Estimates, from a fitted model

Columns: ML-estimated Debye temperature [K]; ML-estimated thermal conductivity λ [W/(m K)]
Ge₂Te₈Mo₄ = 180, 1.74
Co0.99Rh0.01 = 452, 134
Cu₇In₆Au = 249, 58
BaTl2 (Cmcm) = 142, 3.13
Ni₄P₂Nd = 420, 11.3
MnTe₂Pd₂ = 174, 6.9
Al₃La₂ = 305, 8.0
GaAs₀.₈₅Sb₀.₁₅ = 326, 11.7
Pb₁₃Ir₄La₃ = 160, 9.5
Ir₂Sr₅O₁₀ (C222₁, orthorhombic) = 365, 1.98
PtPS3 (C2/m) = 189, 6.0
Si₂O = 527, 20.6
Bi₂Fe = 161, 5.4
DySb₂ = 219, 10.5
FeNdSi₃ = 447, 15.8
CaLiAs₂F₁₃ = 268, 1.60